{"formula": "Ni6OC4", "sg": "Cmcm", "case": "(021) surface", "xc": "ML-DFT (r2SCAN)", "surface energy [J m⁻²]": 1.31}
{"formula": "trigonal Al₈Sc₁₈GaN₂₇(101̄1) surface", "sg": "P3m1", "xc": "ML-DFT (r2SCAN)", "surface energy [J m⁻²]": 1.97}